Learned estimates of DFT results for real and hypothetical materials (not simulated directly):

| Formula | Space group | System | Method | Remark | Result |
|---|---|---|---|---|---|
| amorphous ZrO1.22N0.52 gate dielectric on SiGe | - | - | ML-r2SCAN with hybrid band edges | a learned potential made the glass; this method failed a lab check | electron barrier 0.9 eV |
| Ca | Im-3m | dilute Mg solute | ML-r²SCAN | - | heat of solution from its element 0.3 eV |
| CaMgCr2Ge4O16 | Cmmm | - | ML-r²SCAN | - | electron effective mass 1.8 electron masses |
| CaLa2As2Te | P3m1 | - | ML-r2SCAN+rVV10 | - | hole mass 0.6 m_e |
| strontium titanium oxide (SrTi4O9) | P321 | temp. 300 K | ML-r²SCAN | - | isotopically pure lattice thermal conductivity 1.9 W/(m K) |
| Ni7Ga5 | Pmmm | - | ML-r²SCAN | - | plasma frequency 3.9 eV |
| RuB2/AlGaAs2(001) interface | - | - | ML-r²SCAN | - | interface energy 1.6 J/m² |
| 1L ZrSe3/Pt3Sn(111) | - | - | ML-r2SCAN+rVV10 | - | unrelaxed work of separation 1.4 J/m² |
| In0.0625Al0.6875Ga0.25As–InxAl1−xP (x = 0.625) heterointerface grown on Al0.9375Ga0.0625As(001) | - | - | ML-HSE06+SOC | this method failed a lab check | hole barrier from the first layer into the second 0.3 eV |
| BaScAlHfO6 | P21/c | - | ML-DD-r2SCANH with spin-orbit coupling | - | predicted band gap 7.3 eV |
| amorphous 75.1GeO2-10.5Bi2O3-14.4SiO2 (mol%) | - | - | ML-r2SCAN+rVV10 | a learned potential made the glass | Young's modulus 46 GPa |
| PbIn4P4Se | R3m | - | ML-r2SCAN+rVV10 | without LO-TO splitting | highest zone-center phonon 317 cm⁻¹ |